{"formula": "ZnO/In0.125Al0.375Ga0.5N heterostructure on a (0001) GaN substrate", "xc": "ML-HSE06 + spin-orbit coupling", "remark": "this method failed a lab check", "conduction band offset Ec(In0.125Al0.375Ga0.5N) − Ec(ZnO) [eV]": 0.41}
{"formula": "CdSeTe (93.75% Te)/CdMgTe (25% Cd) heterostructure on a (001) CdTe substrate", "xc": "ML-HSE06 + spin-orbit coupling", "remark": "this method failed a lab check", "conduction band offset Ec(Cd0.25Mg0.75Te) − Ec(CdSe0.0625Te0.9375) [eV]": 0.78}